Estimated by a model fitted to DFT

diamond (C), H interstitial beside a Cr interstitial by surrogate HSE06 -> charge-neutral pair binding energy 3.53 eV
wurtzite ZnO, Si_Zn-Ti_Zn complex by ML-estimated HSE06 (remark: shallow levels aren't counted) -> +4/+3 ionization level above the VBM 1.51 eV
bixbyite In2O3, interstitial Li directly beside the Si-on-O substitution by surrogate HSE06 -> Fermi-level-dependent binding energy at the conduction band's bottom 0.58 eV
4H-SiC, Mg substituting Si and migrating via a Si vacancy with charge 0 by estimated HSE06 -> rate-limiting migration barrier 5.67 eV
alpha-SnO [P4/nmm], Cr at an interstitial site and Y occupying one Sn site on neighbouring sites by ML-estimated HSE06 -> neutral binding energy 0.25 eV
GaN [P63mc], Ge migration by the interstitial mechanism, wurtzite, charge 0 by surrogate HSE06 -> diffusion barrier 1.16 eV
Ga2O3, W(i)^0, β-phase by ML-estimated HSE06 -> migration barrier 1.29 eV
HfO2 [Pca21], Lu_Hf-Te_O complex by ML-predicted HSE06 -> pair binding energy (Lu_Hf(-1) + Te_O(+4) → Lu_Hf–Te_O(+3)) 1.12 eV